## Zr2AuSn (space group P4/mmm)
ML-DFT (r2SCAN) results
largest principal plasma frequency: 4.8 eV

## NbPt9Cu2 (space group P4/mmm)
ML-DFT (r2SCAN) results
largest principal plasma frequency: 4.5 eV

## Zn12Fe10Co15Ir3 (space group P-62m)
ML-DFT (r2SCAN) results
largest principal plasma frequency: 4.6 eV

## Cu2PdPt9 (space group P4/mmm)
ML-DFT (r2SCAN) results
largest principal plasma frequency: 5.6 eV

## MnNi5S (space group P4/mmm)
ML-DFT (r2SCAN) results
largest principal plasma frequency: 2.7 eV

## InNb5P2 (space group Immm)
ML-DFT (r2SCAN) results
largest principal plasma frequency: 3.5 eV

## Mg2RuGa3 (space group Cmcm)
ML-DFT (r2SCAN) results
largest principal plasma frequency: 4.7 eV

## Co2Ga4Y (space group I4/mmm)
ML-DFT (r2SCAN) results
largest principal plasma frequency: 3.0 eV

## P2ZnZr2 (space group C2/m)
ML-DFT (r2SCAN) results
largest principal plasma frequency: 2.9 eV

## SiSn2 (space group P6/mmm)
ML-DFT (r2SCAN) results
largest principal plasma frequency: 9.2 eV

## C3In2V5 (space group R-3m)
ML-DFT (r2SCAN) results
largest principal plasma frequency: 3.4 eV

## Co14SZr (space group Cmmm)
ML-DFT (r2SCAN) results
largest principal plasma frequency: 3.7 eV

## In3Pd2Rh (space group P4/mmm)
ML-DFT (r2SCAN) results
largest principal plasma frequency: 6.4 eV

## AuCo4Mn (space group C2/m)
ML-DFT (r2SCAN) results
largest principal plasma frequency: 6.0 eV

## AgAuPd2 (space group Pc)
ML-DFT (r2SCAN) results
largest principal plasma frequency: 5.7 eV

## Ca12CoHfIn10Mn2 (space group Pmma)
ML-DFT (r2SCAN) results
largest principal plasma frequency: 3.2 eV

## Ag4Ba2GeSb3 (space group I4/mmm)
ML-r2SCAN+rVV10 results
largest principal plasma frequency: 3.5 eV

## AlSc3Te8 (space group R-3m)
ML-r2SCAN+rVV10 results
largest principal plasma frequency: 3.2 eV

## La2CoS (space group Cmcm)
ML-r2SCAN+rVV10 results
largest principal plasma frequency: 3.1 eV

## La6MgZn2As9Pd12 (space group P-4m2)
ML-DFT (r2SCAN) results
largest principal plasma frequency: 3.4 eV

## PdPt2Sn3Sr2Y (space group Amm2)
ML-DFT (r2SCAN) results
largest principal plasma frequency: 4.2 eV

## Ni7Sb2Sn (space group I4/mmm)
ML-DFT (r2SCAN) results
largest principal plasma frequency: 4.1 eV

## Cd3Hf3Pd4Rh4Tb (space group Pmm2)
ML-DFT (r2SCAN) results
largest principal plasma frequency: 4.1 eV

## GaNiTa4 (space group P4/mcc)
ML-DFT (r2SCAN) results
largest principal plasma frequency: 3.2 eV